Machine-learning estimates, not calculations

NbRh₃(111) grown on MnIr(101) was studied in ML-estimated r2SCAN+rVV10, where its work of separation per unit area equals 5.08 J/m2.
Within ML-estimated r2SCAN+rVV10, Mo(110) on Al-terminated Nb₂AlC(0001) (remark: this method has passed no lab check, and failed one on pairs that react) is found to have an interface separation energy of 4.36 J/m2.
Within ML-estimated r2SCAN+rVV10, TeO₂(101) grown on Ba₅Sb₄(100) is found to have a work of separation per unit area of 1.08 J/m2.
Within ML-estimated r2SCAN+rVV10, Fd-3m YIr2(100) on Fm-3m Ni(100) is found to have a work of separation per unit area of 3.86 J/m2.
Fddd SrN6(001) on P63mc GaN(0001)B was studied in ML-estimated r2SCAN+rVV10, where its work of separation per unit area equals 0.95 J/m2.
PtSb(10-10) grown on Ca₂PI(0001) was studied in ML-estimated r2SCAN+rVV10 (remark: this method failed a lab check: work of separation), where its work of separation per unit area equals 0.2 J/m2.
Ir₃Ge₇(100) grown on Ni₃Se₂(10-11) was studied in ML-estimated r2SCAN+rVV10, where its work of separation per unit area equals 1.69 J/m2.
K(111) grown on Bi₂Se₃(0001) was studied in ML-estimated r2SCAN+rVV10 (remark: this method failed a lab check: work of separation), where its work of separation per unit area equals 0.93 J/m2.
P21/m ZrTe3(001) on Pm-3m ThRh3(111) was studied in ML-estimated r2SCAN+rVV10, where its work of separation per unit area equals 1.79 J/m2.
Within ML-estimated r2SCAN+rVV10, Pm-3n W(110) on Pm-3m LaPb3(110) is found to have a work of separation per unit area of 2.7 J/m2.
P4/mmm FeNi(001) on P2/c InNbO4(110) was studied in ML-estimated r2SCAN+rVV10 (remark: this method failed a lab check: work of separation), where its work of separation per unit area equals 2.04 J/m2.
CaAg(010) grown on TaN(11-20) [P-62m] was studied in ML-estimated r2SCAN+rVV10, where its work of separation per unit area equals 2.08 J/m2.
BAs(110) grown on Cs₂PtCl₆(110) was studied in ML-estimated r2SCAN+rVV10, where its work of separation per unit area equals 0.34 J/m2.
MgO(100) grown on SrCeN₂(10-14) was studied in ML-estimated r2SCAN+rVV10, where its work of separation per unit area equals 0.68 J/m2.
P-6m2 ZrTe(10-11) on Pnma NiGe(101) was studied in ML-estimated r2SCAN+rVV10, where its work of separation per unit area equals 2.57 J/m2.
IrSi(101) grown on Y₂Si₂O₇(110) was studied in ML-estimated r2SCAN+rVV10 (remark: this method failed a lab check: work of separation), where its work of separation per unit area equals 1.04 J/m2.
SrGd₂O₄(001) grown on Ba₃MgNb₂O₉(11-20) was studied in ML-estimated r2SCAN+rVV10, where its work of separation per unit area equals 1.96 J/m2.
FeB(110) grown on Ba₃In₂O₆(001) was studied in ML-estimated r2SCAN+rVV10 (remark: this method failed a lab check: work of separation), where its work of separation per unit area equals 1.33 J/m2.
Within ML-estimated r2SCAN+rVV10, Pnnm PtO2(010) on R-3m CsICl2(10-11) is found to have a work of separation per unit area of 0.99 J/m2.
La₃TaO₇(001) grown on LaTaO₄(001) was studied in ML-estimated r2SCAN+rVV10, where its work of separation per unit area equals 1.92 J/m2.
Within ML-estimated r2SCAN+rVV10, P63/m Nb3Se4(10-10) on P63/mmc PtSn(10-10) is found to have a work of separation per unit area of 1.34 J/m2.
Sb(0001) grown on PdGa(111) was studied in ML-estimated r2SCAN+rVV10, where its work of separation per unit area equals 1.53 J/m2.
Within ML-estimated r2SCAN+rVV10, AlGaAs₂(100) [zincblende (110)] grown on AlF₃(01-12) is found to have a work of separation per unit area of 0.32 J/m2.
AgScSe₂(0001) grown on BAs(111)A was studied in ML-estimated r2SCAN+rVV10, where its work of separation per unit area equals 0.95 J/m2.